Estimates for ideal, clean interfaces

When orthorhombic RbO(013) with a tetragonal ZrS(001) overlayer is calculated with ML-predicted r2SCAN+rVV10 (remark: this method failed a lab check: work of separation), the W_sep is 0.25 J/m².
We ran ML-predicted r2SCAN+rVV10 on orthorhombic LaRh(010) with a rhombohedral Ti5Al2C3(0001) overlayer and found that its W_sep is 2.59 J/m².
We ran ML-predicted r2SCAN+rVV10 on orthorhombic SrSn(111) with an orthorhombic RuB2(110) overlayer and found that its W_sep is 1.95 J/m².
We ran ML-predicted r2SCAN+rVV10 on Ima2 Ba2In2O5(100) on F-43m LiAlSi(100) and found that its W_sep is 4.46 J/m².